Estimates for ideal, clean interfaces

crystal; method; work of separation [J/m²]
Pmmn CrSBr(001) on P42/mnm MgSb2O6(101); ML-r2SCAN+rVV10; 0.28
hexagonal TiSe(10-10)/tetragonal ZrSiS(001) interface; ML-r2SCAN+rVV10; 1.14
C49 ZrSi₂(001)/fcc Cu(110) interface; ML-r2SCAN+rVV10; 3
Immm RbO(011) on Pnnm FeAs2(010); ML-r2SCAN+rVV10; 0.37